Properties predicted by machine learning (not first-principles results):

crystal & functional & vibrational contribution to the free energy at 100 K [meV/atom] \\
\hline
eulytine (bismuth orthosilicate) & ML-r2SCAN meta-GGA & 72.2 \\